A fitted model's guesses (not simulated directly)

Compound, Symmetry, Theory, Predicted band gap [eV]
Ba2Au5Al5, Amm2, ML-r²SCAN, 0.0